Machine-learning estimates, not calculations

Sc (0001)/SiO2 (110) (rutile type) was studied in ML-estimated r2SCAN+rVV10 (remark: this method failed a lab check: a work of adhesion's change between two substrates), where its W_sep equals 2.6 J/m^2. Within ML-estimated r2SCAN+rVV10, the VP (10-10)/Co2B (211) interface is found to have a W_sep of 3.5 J/m^2. Within ML-estimated r2SCAN+rVV10, Ca (001)/Ti-terminated 211 MAX-type Ti2AlN (0001) (remark: this method has passed no lab check, and failed one on pairs that react) is found to have a W_sep of 2.3 J/m^2. the Sn (100)/Cs2TeBr6 (111) interface was studied in ML-estimated r2SCAN+rVV10 (remark: this method failed a lab check: work of separation), where its W_sep equals 0.3 J/m^2. I-42d CuGaS2(110) on F-43m HfPdSn(110) was studied in ML-estimated r2SCAN+rVV10, where its W_sep equals 1.7 J/m^2. the TaN (10-11) [P-6m2]/Ba2Nb5O9 (001) interface was studied in ML-estimated r2SCAN+rVV10, where its W_sep equals 2.5 J/m^2. Within ML-estimated r2SCAN+rVV10, the Te (10-10)/CaSO4 (100) interface is found to have a W_sep of 0.2 J/m^2. Within ML-estimated r2SCAN+rVV10, R32 Ni3S2(10-11) on P-1 Nb2Se9(001) (remark: this method failed a lab check: work of separation) is found to have a W_sep of 0.8 J/m^2. Within ML-estimated r2SCAN+rVV10, the Ac (110)/ScAl3 (100) interface is found to have a W_sep of 1.9 J/m^2. Within ML-estimated r2SCAN+rVV10, Pnma GdScO3(110) on P63mc BeO(0001)B is found to have a W_sep of 2.2 J/m^2. Zn (0001)/B-type pentoxide-type Ta2O5 (110) was studied in ML-estimated r2SCAN+rVV10 (remark: this method failed a lab check: a work of adhesion's change between two substrates), where its W_sep equals 0.7 J/m^2. Within ML-estimated r2SCAN+rVV10, the NbTe4 (100)/ThGe (100) interface is found to have a W_sep of 1 J/m^2. Within ML-estimated r2SCAN+rVV10, the NdMg2 (111)/rhombohedral LaAlO3 (0001) interface (remark: this method failed a lab check: work of separation) is found to have a W_sep of 1.4 J/m^2. the Ag2O (110)/KNdTe2 (10-14) interface was studied in ML-estimated r2SCAN+rVV10, where its W_sep equals 1.4 J/m^2. C2/c Ta2O5(110) on P63/mmc GaSe(0001) was studied in ML-estimated r2SCAN+rVV10, where its W_sep equals 0.3 J/m^2.